Values estimated by a neural network for real and hypothetical materials (not calculations)

## Ca₃P₆Pa₂Pu [C2/m], (010) surface plane
ML-r²SCAN results
work function: 3.45 eV

## BaTa3S7 [P-6], (11-21) surface
ML-r²SCAN results
work function: 4.54 eV

## Co₈MnY₃ [R3̄m], (022̄1) surface plane
ML-r²SCAN results
work function: 3.42 eV

## Co₉Pt₅Te [P3̄m1], (011̄2) surface plane
ML-r²SCAN results
work function: 4.80 eV

## N₄Pd₃Rh [Immm], (100) surface plane
ML-r²SCAN results
work function: 4.97 eV

## Ta₁₃Ti₂ [P4₂/mnm], (310) surface plane
ML-GGA-PBEsol results
work function: 3.99 eV

## ScZnRu2 [Fm-3m], (110) surface
ML-r²SCAN results
work function: 4.11 eV

## GeNaTe₂ [R3̄m], (0001) surface plane
ML-r2SCAN+rVV10 results
work function: 2.78 eV

## AuGa₅Rh₆ [Cmcm], (010) surface plane
ML-r²SCAN results
work function: 4.87 eV

## Nd2CaTe [I41/amd], (102) surface
ML-r²SCAN results
work function: 2.86 eV

## CHf₂Sn [P6₃/mmc], (101̄0) surface plane
ML-r²SCAN results
work function: 3.74 eV

## La₁₀NiSi₅ [Fmm2], (113) surface plane
ML-r²SCAN results
work function: 2.81 eV

## Fe₂Rh₂Zn [Immm], (011) surface plane
ML-r²SCAN results
work function: 4.35 eV

## RuTaV₃ [Pnma], (100) surface plane
ML-r²SCAN results
work function: 4.43 eV

## GeNi₂Y [Pnma], (001) surface plane
ML-r²SCAN results
work function: 3.73 eV

## Mg₂ZnZr₂ [I4/mmm], (110) surface plane
ML-r²SCAN results
work function: 3.95 eV

## Hf₂₁S₈ [I4/m], (100) surface plane
ML-r²SCAN results
work function: 3.52 eV

## Hf₂PTe₂ [R3̄m], (011̄2) surface plane
ML-r2SCAN+D4 results
work function: 4.71 eV

## HfN₂W [P4/mmm], (110) surface plane
ML-r²SCAN results
work function: 2.97 eV

## InMg₃Pt [Pmmn], (012) surface plane
ML-r²SCAN results
work function: 3.76 eV

## ZnGa3In2As6 [P-4m2], (112) surface
ML-r²SCAN results
work function: 5.09 eV

## PtZr₄ [P3₁21], (112̄0) surface plane
ML-r²SCAN results
work function: 3.38 eV

## Be₂Ca₂CoSi₃Sr [Cmcm], (010) surface plane
ML-DFT-LDA results
work function: 2.60 eV

## Ge₂NbTi₃ [P6̄2m], (213̄1) surface plane
ML-r²SCAN results
work function: 4.03 eV